Machine-learning estimates, not calculations

When Mn substituting for Al directly beside an extra F atom between lattice sites in α-Al2O3 is calculated with ML-predicted HSE06 (remark: shallow levels aren't counted), the position of the -2/-3 level above the VBM is 7.86 eV.
We ran surrogate HSE06 on a Ga_Si substitution paired with Mo at a Si site in 4H-SiC (P63mc) (remark: shallow levels aren't counted) and found that its energy of the 0/-1 transition above the valence band top is 2.06 eV.
When an interstitial Cu atom paired with a single Li interstitial at nearest-neighbour distance in monoclinic HfO2 (P21/c) is calculated with estimated HSE06 (remark: shallow levels aren't counted), the transition level for +4/+3 relative to the VBM is 0.46 eV.
When an interstitial H atom with substitutional Ag on the Ga site as its nearest neighbour in wurtzite GaN is calculated with ML-predicted HSE06 (remark: shallow levels aren't counted), the thermodynamic charge transition level (0/-1) from the valence band is 1.01 eV.
When the Cu_Si-Hf_Si pair in quartz (SiO2) (P3221) is calculated with estimated HSE06 (remark: shallow levels aren't counted), the (0/-1) level measured from the valence band maximum is 1.59 eV.
We ran ML-predicted HSE06 on Zr substituting for Zn beside N replacing an O atom in crystalline InGaZnO4, with Ga and Zn ordered in rows (remark: shallow levels aren't counted) and found that its +2/+1 level, VBM-referenced is 0.81 eV.
When the Sr-on-Zr substitution directly beside a vacant Zr site in monoclinic ZrO2 is calculated with surrogate HSE06 (remark: shallow levels aren't counted), the location of ε(0/-2) above the valence band edge is 1.56 eV.
When substitutional B on the Zr sublattice paired with a H atom at an interstitial site in HfZrO4 (Pc) (an ordered alloy) is calculated with ML-HSE06 (remark: shallow levels aren't counted), the 0/-2 charge-state transition energy above the VBM is 4.2 eV.
We ran estimated HSE06 on C on Al's site next to C on N's site in wurtzite AlN (P63mc) (remark: shallow levels aren't counted) and found that its 0/-2 level relative to the VBM is 4.6 eV.
When a S atom occupying an O site next to a Cu interstitial in bixbyite In2O3 (Ia-3) is calculated with estimated HSE06 (remark: shallow levels aren't counted), the E(+2/+1) − E_VBM is 1.42 eV.
We ran estimated HSE06 on gallium replacing an oxygen atom paired with titanium substituting for gallium in beta-Ga2O3 (C2/m) (remark: shallow levels aren't counted) and found that its (+2/+1) level measured from the valence band maximum is 2.59 eV.